These calculated values have been blurred a little, so none is exact

The Hf_Ga-Mg_Ga complex in beta-Ga2O3 (space group C2/m) was studied in approximate HSE06, where its binding energy (positive if they attract) (Hf_Ga(+1) + Mg_Ga(-1) → Hf_Ga–Mg_Ga(0)) equals 0.18 eV.
Within approximate HSE06, Y substituting for Ca directly beside an interstitial H atom in fluorite CaF2 (remark: the host may rearrange around Y_Ca–H_i(-1)) is found to have a thermodynamic charge transition level (0/-1) from the valence band of 8.89 eV.
Within approximate r2SCAN, Ni-site Nb with an adjacent Ni vacancy in Ni (fcc) is found to have an energy barrier for diffusion (excluding formation) (in all three dimensions) of 1.78 eV.
A F atom occupying an O site next to a H atom at an interstitial site in quartz (SiO2) (space group P3221) was studied in approximate HSE06, where its complex binding energy, F_O(+1) + H_i(-1) → F_O–H_i(0) equals 3.63 eV.